Estimates from a network trained on simulations for known or invented materials:

When triclinic BaTeO₂(SO₄) (space group P1) is calculated with ML-r2SCAN meta-GGA, the theoretical density is 4.46 g/cm³.